LaCuTe2 (space group P21/c), Cu vacancy | ML-r2SCAN with HSE06 band edges (remark: further charges may be stable) | (-/0) charge transition level above the VBM: 0.00 eV